Machine-learning estimates, not calculations

[ML-predicted HSE06] beta-silicon nitride, Hf–Sn complex (Hf_{Si}–Sn_{Si}): pairing energy for (Hf_{Si}–Sn_{Si})^{2-} formed from Hf_{Si}^{0} + Sn_{Si}^{2-} (energy released on pairing) = 0.48 eV